Surrogate-model predictions

With ML-r2SCAN, we obtain for Cr interstitial migration in orthorhombic disilicon dinitride oxide (#36) (net charge 0) a migration barrier of 0.42 eV. Calculations on Ti interstitial migration in zinc blende gallium antimonide (#216) (net charge +4) with surrogate r2SCAN yield a migration barrier of 1.5 eV. With estimated r2SCAN, we obtain for Al migration by the vacancy mechanism in NiSi2 (Fm-3m) (fluorite-type, on Si's site, paired with a vacancy of Si) a migration barrier of 1.79 eV. With ML-HSE06, we obtain for Nb interstitial migration in θ-alumina (#12) (net charge 0) a migration barrier of 0.62 eV. With estimated HSE06, we obtain for Mn interstitial migration in β-silicon nitride (#176) (triply positive) a migration barrier of 0.25 eV. With estimated HSE06, we obtain for Ge-vacancy-assisted migration of Ge-site Mo in diamond-cubic germanium (#227) (net charge 0) a migration barrier of 1.81 eV. With ML-estimated r2SCAN, we obtain for Mg interstitial migration in tetragonal tin monoxide (#129) (doubly positive) a migration barrier of 0.66 eV. With ML-HSE06, we obtain for Mn interstitial migration in zinc blende boron arsenide (#216) (singly negative) a migration barrier of 1.88 eV. Calculations on C-vacancy-assisted migration of C-site S in 4H-silicon carbide (#186) (doubly negative) with surrogate r2SCAN yield a migration barrier of 4.02 eV. Calculations on Sn interstitial migration in zinc blende aluminum arsenide (#216) (doubly positive) with estimated r2SCAN yield a migration barrier of 1.43 eV. Calculations on Ga migration by the interstitial mechanism in Si (Fd-3m) (diamond-cubic, charge +3) with estimated HSE06 yield a migration barrier of 1.05 eV. With ML-predicted r2SCAN, we obtain for Au interstitial migration in rhombohedral lithium tantalate (#161) (singly negative) a migration barrier of 1.06 eV. With ML-predicted r2SCAN, we obtain for Mo interstitial migration in zinc blende ZnSe (#216) (triply positive) a migration barrier of 1.29 eV. Calculations on P-vacancy-assisted migration of P-site C in zinc blende gallium phosphide (#216) (doubly positive) with ML-predicted r2SCAN yield a migration barrier of 2.41 eV. Calculations on Zn-vacancy-assisted migration of Zn-site Sr in wurtzite zinc oxide (#186) (doubly negative) with ML-estimated HSE06 yield a migration barrier of 1.5 eV. Calculations on Mn interstitial migration in tetragonal zirconia (#137) (doubly positive) with estimated r2SCAN yield a migration barrier of 2.17 eV. With surrogate r2SCAN, we obtain for Sc-vacancy-assisted migration of Sc-site Cd in bixbyite scandium oxide (#206) (net charge -4) a migration barrier of 2.33 eV. Calculations on Mn interstitial migration in anatase titanium dioxide (#141) (net charge 0) with ML-r2SCAN yield a migration barrier of 0.88 eV. Calculations on Hf interstitial migration in bixbyite yttrium oxide (#206) (doubly positive) with ML-estimated r2SCAN yield a migration barrier of 2.03 eV. With estimated r2SCAN, we obtain for Zr interstitial migration in tetragonal strontium titanate (#140) (doubly positive) a migration barrier of 1.83 eV. With ML-r2SCAN, we obtain for Al interstitial migration in zinc blende indium phosphide (#216) (triply positive) a migration barrier of 1.57 eV. Calculations on Ta interstitial migration in bulk 2H-tungsten disulfide (#194) (net charge +5) with estimated r2SCAN yield a migration barrier of 1.44 eV. Calculations on Ga interstitial migration in fluorite-type calcium fluoride (#225) (triply positive) with surrogate HSE06 yield a migration barrier of 1.81 eV. With ML-r2SCAN, we obtain for Si interstitial migration in rutile tin dioxide (#136) (doubly positive) a migration barrier of 1.04 eV. Calculations on Fe interstitial migration in bulk 2H-tungsten diselenide (#194) (triply positive) with surrogate HSE06 yield a migration barrier of 1.15 eV. With ML-estimated r2SCAN, we obtain for Ge interstitial migration in zircon-type ZrSiO4 (#141) (doubly positive) a migration barrier of 0.61 eV. With ML-r2SCAN, we obtain for Ag-vacancy-assisted migration of Ag-site Sn in fcc silver (#225) a migration barrier of 0.63 eV. Calculations on Pt interstitial migration in rock salt magnesium oxide (#225) (net charge 0) with ML-predicted r2SCAN yield a migration barrier of 1.05 eV. With ML-estimated HSE06, we obtain for Ru interstitial migration in monoclinic hafnium oxide (#14) (net charge 0) a migration barrier of 2.65 eV. With ML-HSE06, we obtain for C migration by the vacancy mechanism in GeO2 (P42/mnm) (rutile, on Ge's site, paired with a vacancy of Ge, charge -4) a migration barrier of 2.71 eV.